Wherever a method is named below, the value is a machine-learned estimate of what it would give, not a calculation or measurement. Some random noise has been added.

The solute segregation energy (energy with the dopant at its preferred interface site less that with it in the semiconductor) that surrogate r²SCAN assigns to interstitial Mo at the HfTiO4/Si(001) interface (remark: an idealized interface; a learned potential made the glass) is -0.3 eV.
The short answer is that the surrogate r²SCAN dopant segregation energy for the Mn interstitial at the interface of HfGe2 on Si(110) (remark: an idealized interface) is -1.7 eV.
Note on the O interstitial placed at the YIn-on-Si(111) interface (remark: an idealized interface): dopant segregation energy (best interface site relative to the semiconductor interior, negative if the interface is preferred) with surrogate r²SCAN is -3.06 eV.
Method: surrogate r²SCAN; property: segregation energy per atom (most stable interface position minus a position inside the semiconductor); structure: one As atom in place of a host Si atom at the interface that Si(001) forms with PdGe (remark: an idealized interface); value: -1.1 eV.
At the surrogate r²SCAN level, the interfacial segregation energy for interstitial F at the buried interface of Ti3Cu4-covered Si(001) (remark: an idealized interface) is -1.5 eV.
Turning to interstitial Pt at the interface between Cr3Ga and Si(001) (remark: an idealized interface), the surrogate r²SCAN minimum segregation energy (interface minus semiconductor interior, at the most favourable site) amounts to -2.9 eV.
We report the surrogate r²SCAN segregation energy (best interface site versus semiconductor bulk, negative values favour pile-up) for Al at an interstitial site where Ir2Si (Co2Si type) meets Si(111) (remark: an idealized interface) as -3.7 eV.
Within surrogate r²SCAN, the segregation energy (energy change on moving the dopant from inside the semiconductor to its most stable interface site) for a single Au interstitial at the junction of PdGa5 and Si(110) (remark: an idealized interface) comes to about -3.3 eV.
If you need the interfacial segregation energy (energy at the preferred interface site, taking the semiconductor interior as zero) for Ti5Si3 on SiGe(001) with an extra Zn atom between lattice sites at the interface (remark: an idealized interface), surrogate r²SCAN gives -2.11 eV.
